{"formula": "(11-20) lanthanum borate surface", "sg": "#167", "case": "from the bulk band edges", "xc": "ML-hybrid DFT (HSE06)", "ionisation energy [eV]": 7.0}
{"formula": "(102) BaCaS2 surface", "sg": "#85", "case": "from the bulk band edges", "xc": "ML-hybrid DFT (HSE06)", "ionisation energy [eV]": 5.0}
{"formula": "(010) BaZn2Ti2O7 surface", "sg": "#44", "case": "from the bulk band edges", "xc": "ML-hybrid DFT (HSE06)", "ionisation energy [eV]": 6.9}
{"formula": "(100) SbAgMgS3 surface", "sg": "#11", "case": "from the bulk band edges", "xc": "ML-DFT (r2SCAN)", "ionisation energy [eV]": 5.3}
{"formula": "CaSn2F6", "sg": "P-1", "case": "(001) surface, from the bulk band edges", "xc": "ML-DFT (r2SCAN)", "ionisation energy [eV]": 5.9}
{"formula": "(001) MgBeSiO4 surface", "sg": "#62", "case": "from the bulk band edges", "xc": "ML-DFT (r2SCAN)", "ionisation energy [eV]": 7.8}
{"formula": "(0001) BaBi2O6 surface", "sg": "#162", "case": "from the bulk band edges", "xc": "ML-hybrid DFT (HSE06)", "ionisation energy [eV]": 6.1}
{"formula": "(011) LaCuTeSe surface", "sg": "#14", "case": "from the bulk band edges", "xc": "ML-hybrid DFT (HSE06)", "ionisation energy [eV]": 4.9}
{"formula": "Ni2ZrO4", "sg": "P1", "case": "(112) surface, from the bulk band edges", "xc": "ML-r2SCAN+U", "ionisation energy [eV]": 6.1}
{"formula": "Ba2TaN3", "sg": "C2/c", "case": "(110) surface, from the bulk band edges", "xc": "ML-DFT (r2SCAN)", "ionisation energy [eV]": 2.6}
{"formula": "CsYS4", "sg": "P4/nbm", "case": "(101) surface, from the bulk band edges", "xc": "ML-DFT (r2SCAN)", "ionisation energy [eV]": 3.9}
{"formula": "(10-14) CaIn2As2O7 surface", "sg": "#155", "case": "from the bulk band edges", "xc": "ML-hybrid DFT (HSE06)", "ionisation energy [eV]": 6.6}